Estimated by a model fitted to DFT

Crystal & Functional & Remark & Work of separation [J/m²] \\
\hline
P63/mmc Nb2AlC(0001) on P63/mmc Co(0001) & ML-estimated r²SCAN+rVV10 & - & 5.07 \\
Mg(0001)–MgTiO$_{3}$(0001) interface & ML-estimated r²SCAN+rVV10 & this method failed a lab check: a work of adhesion's change between two substrates & 0.66 \\
cubic Mg$_{2}$Ge(110) on tetragonal CdZnTe$_{2}$(100) [zincblende (110)] & ML-estimated r²SCAN+rVV10 & - & 1.28 \\
Cmcm Y3Ge4(001) on P21212 Pd7Se4(010) & ML-estimated r²SCAN+rVV10 & - & 3.08 \\
trigonal SrMg$_{2}$Sb$_{2}$(10-11) on orthorhombic BiF$_{3}$(100) & ML-estimated r²SCAN+rVV10 & - & 0.82 \\
cubic Ni$_{3}$Si(111) on rhombohedral Sr$_{3}$V$_{2}$O$_{8}$(0001) & ML-estimated r²SCAN+rVV10 & this method failed a lab check: work of separation & 0.61 \\
InSe(0001) (P6$_{3}$/mmc) on tetragonal ScVO$_{4}$(100) & ML-estimated r²SCAN+rVV10 & - & 0.28 \\
cubic Pt(111) on hexagonal SrIn$_{2}$P$_{2}$(0001) & ML-estimated r²SCAN+rVV10 & this method failed a lab check: work of separation & 2.94 \\
orthorhombic Ti$_{9}$Se$_{2}$(010) on tetragonal TaTe$_{4}$(100) & ML-estimated r²SCAN+rVV10 & - & 1.48 \\
trigonal CaMg$_{2}$As$_{2}$(0001) on tetragonal CuPN$_{2}$(100) & ML-estimated r²SCAN+rVV10 & - & 2.67 \\
rhombohedral Ni$_{3}$C(10-14) on hexagonal MgB$_{2}$(0001) & ML-estimated r²SCAN+rVV10 & - & 4.62 \\
P63/mcm Zr5Al3C(0001) on P63/mmc Tc(0001) & ML-estimated r²SCAN+rVV10 & - & 4.21 \\